compound, space group, functional, magnetization [T]
intermetallic Co2Pd3, No. 139, ML-r2SCAN meta-GGA, 0.88